These notes report only estimates from a machine-learned model of what the named methods would give, not calculations or measurements. Some random noise has been added.

Method: surrogate HSE06; property: trap binding energy (last interstitial only, all species neutral, positive if trapped); structure: silicon containing the Cr interstitial attached to a vacancy whose nearest neighbours include two Ga; value: about 2.5 eV.
If you need the pair dissociation energy (energy needed to split the neutral pair into isolated neutral defects) for the W_i defect and Zn on the Ga sublattice on neighbouring sites in wurtzite GaN, surrogate HSE06 gives 3.9 eV.
Surrogate HSE06 association energy (energy released on pairing, with all species neutral) for the nearest-neighbour configuration of Ti at an interstitial site and As substituting for O in CeO2: 1.59 eV.
For the relaxed work of separation for the Sn(100)/rhombohedral trifluoride-type AlF3(11-20) junction incorporating 1 ML of S (remark: this method failed a lab check: a work of adhesion's change between two substrates), the surrogate r2SCAN+rVV10 value is about 0.2 J/m2.
At the surrogate HSE06 level, the defect-pair binding energy for the nearest-neighbour configuration of a single Sc interstitial and Ca on the Si sublattice in α-quartz SiO2 (remark: all defects neutral) is 10.2 eV.
The value we adopt for the surrogate r2SCAN separation energy per unit area (after relaxation, impurity kept on the side that minimizes the energy) of an interface holding Cl at 7.7 atoms per nm² between CoAl(110) and C54-type TiSi2(001) (remark: not checked against measurements) is about 0.56 J/m².
The short answer is that the surrogate r2SCAN+rVV10 impurity-modified work of separation for Re(0001) deposited over H at 3/4 monolayer coverage on Si3N4(0001) (β-silicon nitride structure) (remark: this method failed its lab check) is about 1.90 J/m².
The surrogate HSE06 result for the binding energy (separated minus paired, all defects neutral) of the H-on-Te substitution and the Al_i defect side by side in ZnTe is 2.36 eV.
With the surrogate HSE06 functional, the pair binding energy (energy of the isolated neutral defects minus that of the neutral pair) for the Zn vacancy with the Mn_i defect as its nearest neighbour in ZnS works out to 5.7 eV.
Our surrogate HSE06 estimate of the pair binding energy (neutral charge states, negative if unbound) for Re on a host lattice site next to a single Ru interstitial in Si (Fd-3m) is 1.7 eV.
The surrogate HSE06 result for the binding energy (drop in energy from two distant neutral defects to one neutral pair) of the Na interstitial paired with a single Cu atom replacing Si at nearest-neighbour distance in Si (Fd-3m) is 1.45 eV.
Surrogate r2SCAN puts the interfacial work of separation (both surfaces relaxed, impurity retained by the one that binds it more strongly) for the interface between Ce(001) and C40-type TaSi2(10-11) containing 9.0 atoms/nm² of F (remark: not checked against measurements) at about 2.1 J/m².
With exchange and correlation described by surrogate HSE06, the pair binding energy (energy of the isolated neutral defects minus that of the neutral pair) for a pair of adjacent defects in SiGe, ordered as zinc blende (the real alloy is random) comprising a single Mg atom replacing Ge and the Ag-on-Si substitution is about 1.4 eV.
The short answer is that the surrogate r2SCAN work of separation (relaxed separated slabs minus the joined interface, per unit area, with the impurity on its preferred side) for Sb(0001) on Sr-ended SrMoO3(001) (cubic perovskite structure) with 7.2e14 atoms/cm² of C between them (remark: not checked against measurements) is about 0.3 J/m².
